Machine-learning estimates, not calculations

monoclinic Ga2O3, interstitial C adjacent to interstitial Cl (C_i–Cl_i) | ML-predicted hybrid DFT (HSE06) (remark: shallow levels aren't counted) | transition level below conduction band (0/-1): 0.4 eV
monoclinic HfO2 (P21/c), Sc substituting for Hf adjacent to Si substituting for Hf (ScHf–SiHf) | ML-predicted hybrid DFT (HSE06) (remark: shallow levels aren't counted) | transition level below conduction band (-1/-2): 0.8 eV
zincblende SZn (F-43m), Sc substituting for Zn adjacent to Ta substituting for Zn (ScZn–TaZn) | ML-predicted hybrid DFT (HSE06) (remark: shallow levels aren't counted) | transition level below conduction band (+1/0): 0.78 eV
wurtzite GaN, Re substituting for Ga adjacent to Se substituting for N (ReGa–SeN) | ML-hybrid DFT (HSE06) (remark: shallow levels aren't counted) | transition level below conduction band (+4/+3): 3.09 eV
theta-Al2O3 (C2/m), Re substituting for Al adjacent to a vacant Al site (ReAl–VAl) | ML-estimated hybrid DFT (HSE06) (remark: shallow levels aren't counted) | transition level below conduction band (+1/0): 5.76 eV
cubic In2O3, Sn substituting for In adjacent to interstitial Cu (Sn_In–Cu_i) | ML-estimated hybrid DFT (HSE06) (remark: shallow levels aren't counted) | transition level below conduction band (+3/+2): 1.57 eV